Rough figures, taken from calculations and perturbed at random

{"compound": "HfZrO4", "system": "0 state of interstitial Ar atoms, ordered ferroelectric", "method": "approximate HSE06", "remark": "r2SCAN's barrier changed by -0.35 eV from the smaller supercell to the larger, so it may not be converged in the cell's size", "diffusion barrier (along [0 0 1]) [eV]": 1.46}
{"compound": "zinc-blende ZnTe", "system": "Al(i) with charge +1", "method": "approximate r2SCAN", "rate-limiting migration barrier (in all three dimensions) [eV]": 1.44}
{"compound": "GeO2", "system": "interstitial W atoms, q = +2, α-quartz", "method": "approximate r2SCAN", "remark": "r2SCAN's barrier changed by +0.51 eV from the smaller supercell to the larger, so it may not be converged in the cell's size; In r2SCAN a form with the displaced host atom further from the guest, or the host further rearranged, lies up to 0.1 eV below the lowest compact form", "migration barrier (along [0 0 1]) [eV]": 1.28}
{"compound": "MgO", "space_group": "Fm-3m", "system": "F atom at an interstitial site, q = +1, rock-salt", "method": "approximate r2SCAN", "remark": "At the highest saddle the closed shell isn't the lowest electronic state", "energy barrier for diffusion (excluding formation) (in all three dimensions) [eV]": 2.39}
{"compound": "Si", "system": "C in interstitial configuration in the 0 charge state, diamond-cubic", "method": "approximate HSE06", "energy barrier for diffusion (excluding formation) (in all three dimensions) [eV]": 0.61}
{"compound": "TiO2", "space_group": "P42/mnm", "system": "interstitial Br diffusion, rutile, charge -1", "method": "approximate HSE06", "remark": "In r2SCAN another form that isn't compact lies up to 0.2 eV below the one that the barrier counts from; The lowest form's or the saddle's largest moves, in the smaller cell and then in HSE06, add up to over 0.8 Å, so HSE06's value is less sure", "migration barrier (in all three dimensions) [eV]": 1.42}
{"compound": "LiTaO3", "space_group": "R3c", "system": "Zr migration by the interstitial mechanism, rhombohedral, charge +4", "method": "approximate r2SCAN", "remark": "The r2SCAN search in the smaller supercell gave a path whose top lies 0.2 eV above this path's highest saddle in that same cell; In r2SCAN the search met a form with two or more host atoms on other elements' sites, 1.7 eV under the path's top", "long-range migration barrier (in all three dimensions) [eV]": 4.06}
{"compound": "tetragonal SrTiO3", "system": "+1 state of interstitially diffusing Li", "method": "approximate r2SCAN", "migration enthalpy (in all three dimensions) [eV]": 0.73}
{"compound": "rhombohedral LaAlO3", "system": "H in interstitial configuration [+1]", "method": "approximate HSE06", "long-range migration barrier (in all three dimensions) [eV]": 0.54}
{"compound": "Si2N2O", "space_group": "Cmc21", "system": "+1 state of interstitial As, orthorhombic", "method": "approximate HSE06", "remark": "At the highest saddle the closed shell isn't the lowest electronic state; If the spin changes on the way, to 2 unpaired electrons, the barrier in r2SCAN could be as low as 0.53 eV; If the spin changes on the way, to 2 unpaired electrons, the barrier in HSE06 could be as low as 0.58 eV", "migration barrier (along [0 0 1]) [eV]": 1.01}
{"compound": "SnO2", "space_group": "P42/mnm", "system": "Fe_int with charge +2, rutile, unpaired electrons: 4", "method": "approximate HSE06", "remark": "In r2SCAN, at the highest saddle, a mostly filled level lies 0.29 eV above the host's conduction edge, so with that method's gap the defect may not hold this charge there", "migration barrier (along [0 0 1]) [eV]": 1.05}
{"compound": "hcp Ru", "system": "Ru-site Zn with an adjacent Ru vacancy", "method": "approximate r2SCAN", "diffusion barrier (in all three dimensions) [eV]": 2.48}
{"compound": "fcc Au", "system": "Ag_Au–V_Au complex", "method": "approximate r2SCAN", "migration barrier (in all three dimensions) [eV]": 1}
{"compound": "GaAs", "space_group": "F-43m", "system": "Ni_i [0], zinc-blende", "method": "approximate HSE06", "migration barrier (in all three dimensions) [eV]": 0.64}
{"compound": "wurtzite GaN", "system": "Si atom at an interstitial site in the +4 charge state", "method": "approximate r2SCAN", "remark": "In r2SCAN another form that isn't compact lies up to 0.1 eV below the one that the barrier counts from", "rate-limiting migration barrier (within the (0 0 1) plane) [eV]": 1.61}
{"compound": "Ga2O3", "system": "interstitial Ti in charge state +4, β-phase", "method": "approximate HSE06", "migration barrier (along [0 0 1]) [eV]": 0.19}